1. AlFeO3 [C2/m, no. 12], germanium-on-iron substitution: ML-r²SCAN with HSE06 band edges (remark: further charges may be stable) donor level (0/+1) above E_v 3.38 eV
2. Hf2NiO5 [P21/c, no. 14]: ML-r²SCAN+U and HSE06 static ε_r 17.0
3. hexagonal MgB2(10-10) on bcc Nb(110): ML-r²SCAN+rVV10 (remark: this method failed a lab check) work of separation W_sep 5.56 J/m^2
4. CaTi4Se8 [P-1]: ML-r²SCAN+U m_h* 1.43 m_e
5. TeScO4 [P2/c, no. 13]: ML-r2SCAN meta-GGA lattice contribution to the thermal conductivity at 300 K (directional average, single isotope per element, r2SCAN + BTE) 5.1 W/m-K
6. Ti2Pd3/ZnO(000-1): ML-r²SCAN with HSE06 band edges (remark: this method failed a lab check) electron Schottky barrier 0.20 eV
7. MnPtSc [Cmcm, no. 63]: an ML model of the bands' velocities (r²SCAN, with PBEsol's spin-orbit correction) intraband plasma energy at the r2SCAN level 3.04 eV
8. Pt7Cu/AlGaN2(0001): ML-r2SCAN meta-GGA interfacial energy γ 0.39 J/m^2
9. Sn2NiO5(100) [Cmcm, no. 63]: ML-r²SCAN+U ionisation energy 6.35 eV
10. BiZrRuO6 [P312]: ML-r²SCAN and HSE06 ε_∞ 6.59
11. HfB2/Si(110): ML-r2SCAN meta-GGA interfacial energy γ 1.85 J/m^2
12. BaGd2Si2S8 [Cc]: ML-HSE06+D3 predicted energy gap 3.66 eV